Estimates, from a fitted model

Columns: ML-estimated melting point T_m [kelvin]; ML-estimated modulus of compression [gigapascals]
CoInGaTe4 = 1019 33.7
K2Dy7 = 1076 17.9
KAu (potassium auride) = 895 20.3
Li2Hf = 943 36.3
In2BaGeSe6 = 1162 34.1
Sr0.3Mn0.7F2 = 1286 71
Y26Lu9Pt8 = 1501 59
MnInCl5 = 698 18.6
H2SeS4 = 327 9.9
Ta4Ni9Pb6Se12 = 1183 52
Fe3BiCl12 = 559 16.7
BaCa2N2 = 1495 61
RbTl2Cl7 = 517 12.2
PCl5 (phosphorus pentachloride) = 252 7.5
Nd26Re8In9 (P4/mbm) = 1251 60
NbCoC2 = 2053 273
ZnInGaTe4 = 1099 32.9
BiS (bismuth monosulfide) (P2_1/c, #14) = 970 37.7
AgGe2C2N3 = 722 32.5
Eu0.83Ba0.17O (Fm-3m, #225) = 2207 99
InAu = 763 80
Ba3P3IO10 = 1522 56
La3Tl6FeBr17 = 768 20.8
NaMnO4 (sodium permanganate) = 625 24.3
Sc2O (P4/nmm, #129) = 2228 115
SnSiSe3 = 932 22.8
CdMoS4 = 1086 29.0
PrSc2H3Br12 = 572 13.2
Cs0.25K0.75Cl = 971 17.4
TbGaO3 = 2063 188
AlZn2 = 765 80
Y2SeO2 = 2341 114